Estimates, from a fitted model

Slide 4: BaV2Li at a glance
ML-estimated lattice thermal conductivity: 6.2 W/(m K)
Bear in mind that Eu2BeAg2GeSb4 has an ML-estimated lattice thermal conductivity κ_L of 0.89 W/(m K).
Typical ML-estimated lattice part of the thermal conductivity of Zn2CdSb2: 0.51 W/m·K
The ML-estimated lattice thermal conductivity exhibited by CsAuS3 is 0.85 W/(m K).
Summary
Ba0.94Fe4Bi6.04As6.04
ML-estimated lattice thermal conductivity: 0.63 W/(m K)